# Estimates from a network trained on simulations for known or invented materials

ML-r2SCAN run on BaHo2O4 (Cmcm), at 300 K finished: isotopically pure lattice thermal conductivity = 7.0 W/(m K)
ML-r2SCAN run on As4S4 (Cm), at 300 K finished: isotopically pure lattice thermal conductivity = 1.04 W/(m K)
ML-r²SCAN+rVV10 run on AlPSe₂S₂ (P222, orthorhombic), temperature: 300 finished: mean lattice thermal conductivity with one isotope of each element at 300 K by the Boltzmann equation in r2SCAN = 2.85 W/(m K)
ML-r²SCAN+rVV10 run on Fr₃Nb₂Br₉ (P6₃/mmc, hexagonal), at a temperature of 300 K finished: isotopically pure lattice thermal conductivity = 0.42 W/(m K)
ML-r2SCAN run on Mg₃O₂S (Immm, orthorhombic), at a temperature of 300 K finished: isotopically pure lattice thermal conductivity = 13.3 W/(m K)
ML-r2SCAN run on C₄H₆CuO₆ (P2₁/c, monoclinic) finished: mean lattice thermal conductivity with one isotope of each element at 300 K by the Boltzmann equation in r2SCAN = 1.65 W/(m K)
ML-r²SCAN+rVV10 run on Ba₂Sr₃Si₃Ge₂As₁₀ (I4̄2d, tetragonal), at a temperature of 300 K finished: isotopically pure lattice thermal conductivity = 0.59 W/(m K)
ML-r²SCAN+rVV10 run on La₂Mg₃N₄ (P2₁/m, monoclinic), temperature: 300 finished: mean lattice thermal conductivity with one isotope of each element at 300 K by the Boltzmann equation in r2SCAN = 3.8 W/(m K)
ML-r2SCAN run on CaMgBe4P4 (P-1), temperature: 300 finished: mean lattice thermal conductivity with one isotope of each element at 300 K by the Boltzmann equation in r2SCAN = 6.9 W/(m K)
ML-r2SCAN run on GdAsO₄ (gadolinium orthoarsenate) (C222₁, orthorhombic), at a temperature of 300 K finished: isotopically pure lattice thermal conductivity = 4.9 W/(m K)
ML-r²SCAN+rVV10 run on BeGeP₂ (I4₁/a, tetragonal), at a temperature of 300 K finished: isotopically pure lattice thermal conductivity = 47 W/(m K)
ML-r²SCAN+rVV10 run on K₆Cu₂P₄S₇O₇ (Pnma, orthorhombic), at a temperature of 300 K finished: isotopically pure lattice thermal conductivity = 0.47 W/(m K)
ML-r2SCAN run on K4NbGe2PdO9 (P4bm) finished: mean lattice thermal conductivity with one isotope of each element at 300 K by the Boltzmann equation in r2SCAN = 1.20 W/(m K)
ML-r2SCAN run on NaCuPuS₃ (Cmcm, orthorhombic), at a temperature of 300 K finished: isotopically pure lattice thermal conductivity = 1.95 W/(m K)
ML-r²SCAN+rVV10 run on K₂Se (dipotassium selenide) (P1̄, triclinic), at a temperature of 300 K finished: isotopically pure lattice thermal conductivity = 1.27 W/(m K)
ML-r²SCAN+rVV10 run on KCaVO4 (Cmcm) finished: mean lattice thermal conductivity with one isotope of each element at 300 K by the Boltzmann equation in r2SCAN = 2.84 W/(m K)
ML-r²SCAN+U run on BaNiP₄O₁₂ (C2/c, monoclinic), at a temperature of 300 K finished: isotopically pure lattice thermal conductivity = 1.47 W/(m K)
ML-r2SCAN run on GaMo₃S₆ (Imm2, orthorhombic), at a temperature of 300 K finished: isotopically pure lattice thermal conductivity = 14.1 W/(m K)
ML-r2SCAN run on Ba₆Sr₃Pb₃Cu₆Sn₆Sb₂S₃₂ (R3, rhombohedral) finished: mean lattice thermal conductivity with one isotope of each element at 300 K by the Boltzmann equation in r2SCAN = 0.40 W/(m K)
ML-r2SCAN run on Be₃Cu₃Hg₂O₈ (P1̄, triclinic), at a temperature of 300 K finished: isotopically pure lattice thermal conductivity = 4.0 W/(m K)
ML-r²SCAN+rVV10 run on ordered Sn₀.₇₅Ge₀.₂₅S (Pm, monoclinic), temperature: 300 finished: mean lattice thermal conductivity with one isotope of each element at 300 K by the Boltzmann equation in r2SCAN = 2.28 W/(m K)
ML-r2SCAN run on K₁₁FeCu₇B₇Te₃Se₇ (I2₁2₁2₁, orthorhombic), temperature: 300 finished: mean lattice thermal conductivity with one isotope of each element at 300 K by the Boltzmann equation in r2SCAN = 0.58 W/(m K)
ML-r2SCAN run on Ga4GeSnSb4 (Pmn21) finished: mean lattice thermal conductivity with one isotope of each element at 300 K by the Boltzmann equation in r2SCAN = 20.9 W/(m K)
ML-r2SCAN run on SrCaMo2O8 (Cm), at 300 K finished: isotopically pure lattice thermal conductivity = 1.47 W/(m K)